Rough figures, taken from calculations and perturbed at random

Compound  Symmetry  Case  Method  Remark  Result
c-Si  -  nearest-neighbor Zn_{Si}–Li_{i} pair  approximate HSE  at or just beyond a band edge in HSE06  trap depth Ec − Et (0/+1) 1.22 eV
ordered Hf0.5Zr0.5O2  Pc  nearest-neighbor Ta_{Hf}–O_{i} pair, modeled as an ordered alloy  approximate HSE  -  trap depth Ec − Et (−2/−1) 0.64 eV
hexagonal La2O3  P-3m1  vacancy of La next to a vacancy of O  approximate HSE  -  trap depth Ec − Et (−2/−1) 1.33 eV